{"formula": "amorphous Fe₀.₆₁B₀.₂₆Nb₀.₁₃", "xc": "ML-r2SCAN", "remark": "a learned potential made the glass", "ΔE_form [eV/atom]": -0.02}
{"formula": "amorphous Te₀.₅₄S₀.₂₇As₀.₁₁Si₀.₀₈", "xc": "ML-r2SCAN+rVV10", "remark": "a learned potential made the glass", "ΔE_form [eV/atom]": -0.06}
{"formula": "amorphous Hf₀.₇₆Lu₀.₁₃Zr₀.₁₁Ox", "xc": "ML-r2SCAN+rVV10", "remark": "a learned potential made the glass", "ΔE_form [eV/atom]": -3.75}
{"formula": "amorphous Pt₀.₅₈Ni₀.₂₈P₀.₁₄", "xc": "ML-r2SCAN", "remark": "a learned potential made the glass", "ΔE_form [eV/atom]": -0.22}